Estimated by a model fitted to DFT

surrogate HSE06 predicts that As occupying one Ge site and an extra Mn atom between lattice sites side by side in diamond-cubic Ge has a pair binding energy at total charge 0 of 0.3 eV. ML-estimated HSE06 gives F in place of one O atom beside substitutional As on the O sublattice in hafnon, HfSiO4 a pair binding energy at total charge +1 of 0.5 eV. ML-estimated HSE06 predicts that the P_Hf-V_Hf complex in monoclinic HfO2 has a pair binding energy (P_Hf(+1) + v_Hf(-1) → P_Hf–v_Hf(0)) of 1.21 eV. ML-HSE06 predicts that a single Sn atom replacing Ga immediately neighbouring P on the Ga sublattice in β-Ga2O3 has a binding energy (positive if they attract) (P_Ga(0) + Sn_Ga(+1) → P_Ga–Sn_Ga(+1)) of 0.24 eV. ML-estimated HSE06 gives Mg occupying one O site immediately neighbouring Ag at a site normally held by Mg in rock-salt MgO a binding energy of the +4 complex of 1.07 eV. surrogate HSE06 gives a Li interstitial adjacent to a substitutional vanadium impurity at the Ge site in zincblende SiGe [F-43m] (compositionally ordered alloy) a binding energy (> 0 is attractive) for (vanadium$_{\mathrm{Ge}}$–Li$_{\mathrm{i}}$)$^{0}$ formed from vanadium$_{\mathrm{Ge}}^{-1}$ + Li$_{\mathrm{i}}^{+1}$ of 0.63 eV. estimated HSE06 predicts that interstitial Ni immediately neighbouring Ti on the Zn sublattice in wurtzite ZnO [P63mc] has a pair binding energy for a Fermi level at mid-gap of -1.03 eV. ML-HSE06 predicts that a sodium atom at an interstitial site beside calcium at a zinc site in InGaZnO4 [P2/m] (an ordered alloy) has a binding energy with the Fermi level at mid-gap of 0.07 eV.